Properties predicted by machine learning for possibly hypothetical materials (not calculations)

CaOs2O5 [Immm, no. 71]; ML-r2SCAN; density: 8.7 g/cm³
Mn4InSnGa [P4mm, no. 99]; ML-r2SCAN; states at Fermi level: 0.53 per eV per atom